Surrogate-model predictions

formula  space group  system  theory  result
o-hafnium oxide  Pca21, #29  C_Hf-P_Hf  surrogate HSE06  association energy (positive if bound) for neutral pair from neutral constituents 1.41 eV
3C-silicon carbide  F-43m, #216  diffusion of interstitial N, 1- charge state  ML-r2SCAN  migration barrier 2.34 eV